Estimated by a model fitted to DFT

Calculations on a P63/mmc Ti(0001)/Pnma BaI2(001) junction with surrogate r²SCAN+rVV10 (remark: this method failed a lab check: work of separation) yield a work of separation of 0.98 J/m².
Calculations on a Pm-3m MgAu(110)/Pna21 BeSiN2(010) junction with surrogate r²SCAN+rVV10 (remark: this method failed a lab check: work of separation) yield a work of separation of 1.64 J/m².
With surrogate r²SCAN+rVV10, we obtain for Cmce BaSiN2(010) on Pnma LaGaO3(100) a work of separation of 0.68 J/m².
With surrogate r²SCAN+rVV10, we obtain for a Fm-3m Al(111)/R-3m RbTmO2(10-14) junction (remark: this method failed a lab check: work of separation) a work of separation of 1 J/m².